Sr17Ta10Se42 (space group P1) | ML-r2SCAN+rVV10 | effective mass of electrons 2.7 mₑ
LiBaCeSe3 (space group Cmcm, orthorhombic), W(Ce) center | ML-r2SCAN+rVV10 with HSE06 band edges (remark: further charges may be stable) | trap level Et − Ev (+1/0) 1.1 eV
ScPb2Zn2B (space group P4/mmm) | ML-r2SCAN | formation enthalpy -0.1 eV per atom
HfSiS contact to monolayer SnS | ML-r2SCAN+rVV10 with HSE06 band edges (remark: this method failed a lab check) | Schottky barrier Φn 1.6 eV
Rb2Nb2Te6ICl9 (space group P-42c) | ML-r2SCAN | r2SCAN electronic dielectric constant 5.0
InTaO3 (space group R-3, rhombohedral), (0001) facet | an ML model of the study of adsorption in HSE06 (starting from r2SCAN's structures) | ΔE_ads(CO) at the HSE06 level 0.0 eV
monolayer Sb2Te3 on Pb(111) | ML-r2SCAN+rVV10 with HSE06 band edges (remark: this method failed a lab check) | Schottky barrier Φn -0.3 eV
Sm2Ru (space group Pnma, orthorhombic), Vac(Ru)⁰ center, Ru-rich growth conditions | ML-r2SCAN | ΔEf 1.1 eV
Hf3TiIn2C2 (space group P3m1, trigonal) | ML-PBEsol | room-temperature resistivity 13 micro-ohm cm
LuAlS3 (space group Cmc21, orthorhombic), 300 K | ML-r2SCAN+rVV10 | kL (no isotope scattering) 7 W/(m·K)
SiGe(110) (F-43m) grown on Li2O(111) (Fm-3m) | ML-r2SCAN+rVV10 with HSE06 band edges | barrier height for holes going from SiGe to Li2O 1.0 eV
Hf2SnB6 (space group P6/mmm, hexagonal), (11-26) facet | ML-r2SCAN | surface energy per unit area 1.9 J/m2